Predictions of a model fitted to DFT for known or invented materials:

At the ML-r²SCAN level, Ag$_{2}$Pt [Fmmm, No. 69] shows a formation energy from the elements of -0.02 eV per atom. According to ML-r²SCAN+rVV10, AlSb (aluminum antimonide) [F$\bar{4}$3m, No. 216] has a formation energy from the elements of -0.25 eV per atom. According to ML-r²SCAN, NaLi$_{3}$Ta$_{2}$Nb$_{2}$O$_{8}$ [P$\bar{1}$, No. 2] has a formation energy from the elements of -2.54 eV per atom. According to ML-r²SCAN, RhIr$_{3}$Ga$_{4}$ [Pnma, No. 62] has a formation energy from the elements of -0.49 eV per atom. According to ML-r²SCAN, Ti6CuP2 [P-62m] has a formation energy from the elements of -0.77 eV per atom. At the ML-GGA-PBEsol level, Th24Si7IrC7N [R-3m] shows a formation energy from the elements of -0.53 eV per atom. According to ML-r²SCAN, Al$_{2}$RuO$_{6}$ [Pbcn, No. 60] has a formation energy from the elements of -2.18 eV per atom. At the ML-r²SCAN level, TbAl$_{3}$Si$_{6}$W [I4/mmm, No. 139] shows a formation energy from the elements of -0.16 eV per atom.